Surrogate-model predictions

According to estimated HSE06, the nearest-neighbour pair of Na on the Mo sublattice and a single Na atom replacing Mo in 2H-MoS2 [P63/mmc] (remark: shallow levels aren't counted) has a thermodynamic charge transition level (-1/-2) from the valence band of 0.3 eV.
At the ML-predicted HSE06 level, a vacancy of O next to interstitial Ga in beta-Ga2O3 [C2/m] (remark: shallow levels aren't counted) shows a +3/+1 level, VBM-referenced of 3.56 eV.
At the ML-estimated HSE06 level, the Ba_Zr substitutional defect immediately neighbouring Li on the Zr sublattice in monoclinic ZrO2 (remark: shallow levels aren't counted) shows a transition level above valence band (-1/-3) of 1.92 eV.
At the surrogate HSE06 level, the Ga_C substitutional defect directly beside an empty C lattice site in 4H-SiC (remark: shallow levels aren't counted) shows a ε(0/-1) referenced to the valence band edge of 2.07 eV.
According to ML-estimated HSE06, the Sc_Al-Sn_Al complex in sapphire (Al2O3) (remark: shallow levels aren't counted) has a transition level above valence band (-2/-3) of 7.88 eV.
At the ML-predicted HSE06 level, W at a site normally held by Hf in the first coordination shell of the Ag_Hf substitutional defect in m-HfO2 (remark: shallow levels aren't counted) shows a E(0/-1) − E_VBM of 1.57 eV.
According to ML-estimated HSE06, a complex of the O vacancy and an extra, interstitial K atom in hexagonal La2O3 [P-3m1] (remark: shallow levels aren't counted) has a ε(-2/-3) above the valence band maximum of 5.31 eV.
According to surrogate HSE06, F on Si's site next to Ga on Si's site in silicon (remark: shallow levels aren't counted) has a +2/+1 level, VBM-referenced of 0.5 eV.
At the ML-predicted HSE06 level, the Al_Mg-Ti_Mg complex in rock-salt MgO (remark: shallow levels aren't counted) shows a transition level above valence band (+1/0) of 6.47 eV.
According to estimated HSE06, a complex of a Be_Zn substitution and an extra, interstitial zinc atom in InGaZnO4 [P2/m] (an ordered alloy) (remark: shallow levels aren't counted) has a transition level for +3/+2 relative to the VBM of 0.09 eV.
According to ML-HSE06, the 1NN complex of substitutional W on the Zr site with one Li atom in an interstitial position in HfZrO4 [Pc] (an ordered alloy) (remark: shallow levels aren't counted) has a +1/0 level, VBM-referenced of 4.57 eV.
At the ML-estimated HSE06 level, O on N's site next to P on Ga's site in α-GaN (remark: shallow levels aren't counted) shows a ε(+3/+1) referenced to the valence band edge of 1.81 eV.